# Neural-network predictions for real and hypothetical materials (not first-principles results)

We ran ML-r2SCAN+rVV10 with HSE06 band edges on Im-3m Mo(111) on P42/n Ag4SiO4(101) (remark: this method failed a lab check) and found that its electron barrier is 0.43 eV.

We ran ML-r2SCAN+rVV10 with HSE06 band edges on the Nd(0001)/MoSe₂(0001) interface (remark: this method failed a lab check; 4f levels left out) and found that its electron barrier is 0.51 eV.

We ran ML-r2SCAN+rVV10 with HSE06 band edges on the Co₂MnGe(100)/Ba₂ZrS₄(001) interface (remark: this method failed a lab check) and found that its electron barrier is -0.80 eV.

When the NiSi(011)/InGa₃N₄(010) [wurtzite (11-20)] interface is calculated with ML-r2SCAN+rVV10 with HSE06 band edges (remark: this method failed a lab check), the electron barrier is 0.18 eV.